Estimated by a model fitted to DFT

compound; method; remark; ideal work of separation [J/m2]
TaN(10-10) (P-62m) on top of CuAl(11-2); estimated r2SCAN+rVV10; -; 3.37
ScAl3N4(010) [wurtzite (11-20)] on top of FeP2(010); estimated r2SCAN+rVV10; -; 2.05
Pm-3m NbO(100) on F-43m ScNiBi(110); estimated r2SCAN+rVV10; this method failed a lab check: work of separation; 2.43
PbS(110) on top of CuAlSe2(101); estimated r2SCAN+rVV10; -; 0.7
P-3m1 Ag2BaS2(10-11) on Pmn21 Ag3PSe4(110); estimated r2SCAN+rVV10; -; 0.48
P6/mmm YSi2(10-10) on P6/mmm HfB2(10-11); estimated r2SCAN+rVV10; -; 2.77
Pm-3m RuAl(110) on Pc Ag2ZnSiS4(010); estimated r2SCAN+rVV10; this method failed a lab check: work of separation; 1.56
Pnma PdSi(111) on I4/mmm TiAl3(001); estimated r2SCAN+rVV10; -; 3.37
MoP(10-11) on top of cubic La(111); estimated r2SCAN+rVV10; -; 3.15
BaO(100) on top of CdO(100); estimated r2SCAN+rVV10; -; 0.71
Pd(001) in contact with N-ended TaN(10−12) (tungsten carbide type); estimated r2SCAN+rVV10; this method has passed no lab check, and failed one on pairs that react; 2.45
Ba(110) in contact with Zr-ended orthorhombic perovskite-structured SrZrO3(101); estimated r2SCAN+rVV10; this method failed a lab check: a work of adhesion's change between two substrates; 1.3
P42/mnm TiO2(100) on I4/mmm Cs2HgO2(101); estimated r2SCAN+rVV10; -; 0.3
Bi2O2Te(112) on top of BaTiSi3O9(0001); estimated r2SCAN+rVV10; -; 0.97
P21/c MoO2(100) on P63/mmc Ti3Al(10-10); estimated r2SCAN+rVV10; -; 3.93
FeAl3Si2(100) on top of WB(001); estimated r2SCAN+rVV10; -; 3.06
ScNi2(111) on top of YB4(100); estimated r2SCAN+rVV10; -; 3.4
P4/mmm MnAl(001) on I4/mmm HfH2(101); estimated r2SCAN+rVV10; -; 2.88
Pm-3m Sr3SnO(100) on Fd-3m HfMo2(110); estimated r2SCAN+rVV10; -; 2.16
Fe(100) on top of CsH(100); estimated r2SCAN+rVV10; this method failed a lab check: work of separation; 0.75
Li(110) in contact with calcite-structured CaCO3(10−14); estimated r2SCAN+rVV10; this method failed a lab check: a work of adhesion's change between two substrates; 0.73
Ce(001) in contact with rock salt-structured NaF(110); estimated r2SCAN+rVV10; this method failed a lab check: a work of adhesion's change between two substrates; 0.76
Im-3m K(100) on Fm-3m ZrN(100); estimated r2SCAN+rVV10; -; 0.41
TbZn(110) on top of TaSe3(001); estimated r2SCAN+rVV10; -; 2.07